Rough figures, taken from calculations and perturbed at random

* 3C-SiC, nearest-neighbor pair of substitutional boron on the silicon sublattice and boron replacing a carbon atom: approximate HSE06 ε(-1/-2) referenced to the valence band edge 2.21 eV
* zinc-blende GaAs, Sn on Ga's site next to Te on As's site: approximate HSE06 defect-pair binding energy for Sn_Ga(+1) + Te_As(+1) → Sn_Ga–Te_As(+2) -0.82 eV
* α-Al2O3 (space group R-3c), Mg_Al-N_O pair: approximate HSE06 (remark: Mg_Al–N_O(-2) is lower with its parts further apart) transition level for -1/-2 relative to the VBM 3.98 eV
* hexagonal La2O3, F-on-O substitution in the first coordination shell of substitutional N on the O site: approximate HSE06 binding energy (positive if they attract) (F_O(-1) + N_O(-1) → F_O–N_O(-2)) 0.4 eV
* β-Si3N4, nearest-neighbor pair of interstitial O and Mg substituting for Si: approximate HSE06 (remark: Mg_Si–O_i can rearrange into a lower defect) binding energy of the complex formed via Mg_Si(-1) + O_i(0) → Mg_Si–O_i(-1) 1.13 eV
* monoclinic HfO2, first-neighbour pair formed by Mg substituting for Hf and substitutional Mg on the Hf site: approximate HSE06 (remark: the host may rearrange around Mg_Hf–Mg_Hf(+1); a lower state of Mg_Hf–Mg_Hf(+1) may be missing; the host may rearrange around Mg_Hf(+2)) binding energy evaluated at the host's own trapped hole's level -0.28 eV
* crystalline InGaZnO4, with Ga and Zn ordered in rows, interstitial F next to a H_i interstitial: approximate HSE06 (remark: F_i can rearrange into a lower defect) binding energy with the Fermi level at the conduction band's bottom 0.87 eV
* TiO2, mobile interstitial C [+4], anatase: approximate HSE06 diffusion barrier (in all three dimensions) 1.37 eV
* HfSiO4 (space group I41/amd), phosphorus substituting for silicon beside boron in place of one silicon atom: approximate HSE06 fixed-charge binding energy (q = +1) -0.36 eV
* bulk 2H-MoS2, nearest-neighbor pair of O in place of one S atom and F substituting for S: approximate HSE06 binding energy associated with F_S(-1) + O_S(0) → F_S–O_S(-1) 0.32 eV
* Hf0.5Zr0.5O2 in hafnia's polar orthorhombic form, with Hf and Zr in alternate (001) planes, H interstitial with the C-on-O substitution as its nearest neighbour: approximate HSE06 (remark: the host may rearrange around C_O(+4)) binding energy of the +5 complex 0.35 eV
* α-quartz SiO2, extra Li atom between lattice sites in the first coordination shell of the C-on-Si substitution: approximate HSE06 (remark: C_Si–Li_i can rearrange into a lower defect) +1/0 level relative to the VBM 5.36 eV
* ZrO2 (space group P21/c), migration of interstitial indium, monoclinic, charge +1: approximate r2SCAN diffusion barrier (within the (1 0 0) plane) 1.57 eV
* beta-Ga2O3 (space group C2/m), Be_Ga-S_O complex: approximate HSE06 pair binding energy for a Fermi level at the conduction band's bottom 0.25 eV
* cubic Y2O3 (space group Ia-3), complex of a Ge_Y substitution and a Si_Y substitution: approximate HSE06 ε(+3/+2) above the valence band maximum 0.92 eV
* wurtzite AlN (space group P63mc), substitutional Zr on the Al site as a nearest neighbour of Mg substituting for Al: approximate HSE06 charge-conserving binding energy for Mg_Al(-1) + Zr_Al(+1) → Mg_Al–Zr_Al(0) 0.45 eV
* diamond, substitutional As on the C site adjacent to a single O atom replacing C: approximate HSE06 thermodynamic +2/+1 level above the valence band -0.02 eV
* bixbyite In2O3, Ga on In's site next to Ti on In's site: approximate HSE06 charge-neutral pair binding energy 0.54 eV
* wurtzite GaN (space group P63mc), Fe at a site normally held by Ga and In on the Ga sublattice side by side: approximate HSE06 ε(+1/0) − E_V 0.05 eV
* rock-salt MgO, Ga_Mg substitution paired with a Ti atom occupying a Mg site: approximate HSE06 binding energy (attraction positive) for Ga_Mg(-1) + Ti_Mg(0) → Ga_Mg–Ti_Mg(-1) 0.28 eV
* zinc-blende SiGe (space group F-43m), vacancy on the Ge site beside a B_Ge substitution, an ordered alloy: approximate HSE06 (remark: B_Ge–v_Ge(0) can rearrange into a lower defect; v_Ge(0) can rearrange into a lower defect) charge-neutral pair binding energy 0.59 eV
* quartz-type GeO2, Si(i) with charge 0: approximate r2SCAN (remark: r2SCAN's barrier changed by +0.45 eV from the smaller supercell to the larger, so it may not be converged in the cell's size; In r2SCAN a form with the displaced host atom further from the guest, or the host further rearranged, lies up to 0.1 eV below the lowest compact form; At the highest saddle the closed shell isn't the lowest electronic state) migration enthalpy (in all three dimensions) 3.56 eV
* AlAs (space group F-43m), Ge migration by the interstitial mechanism, zinc-blende, charge +2: approximate HSE06 migration energy (in all three dimensions) 1.87 eV
* GaP (space group F-43m), arsenic hopping via vacancies, zinc-blende, on P's site, paired with a vacancy of P, charge -1: approximate r2SCAN migration barrier (in all three dimensions) 2.7 eV
* diamond-cubic Ge (space group Fd-3m), nearest-neighbor pair of Sb substituting for Ge and As substituting for Ge: approximate HSE06 energy lowering upon pairing, As_Ge(+1) + Sb_Ge(+1) + 2 e⁻ → As_Ge–Sb_Ge(0) -0.03 eV
* wurtzite ZnO, chlorine replacing an oxygen atom paired with sulfur at an oxygen site: approximate HSE06 binding energy (positive if they attract) (Fermi level at the conduction band's bottom) 0.07 eV